Estimates from a network trained on simulations for materials that may not exist (not calculations):

Compound & Space group & Case & Theory & Result \\
\hline
LaIrSi & P-62m & (11-20) face & an ML model of the study of adsorption in HSE06+D4 (starting from r²SCAN+rVV10's structures) & adsorption energy of CO by HSE06+D4 -2.3 eV \\
Ta₄NbGeO₂ & I4/mcm & (100) face & an ML model of the study of adsorption in HSE06 (starting from r²SCAN's structures) & adsorption energy of H by HSE06 -1.1 eV \\
TiTa₃ & Fm-3m & (110) face & ML-RPBE & adsorption energy of H by RPBE -0.9 eV \\
AlIrP₂O₈ & P-42₁m & (110) face & ML-RPBE & adsorption energy of O by RPBE 1.0 eV \\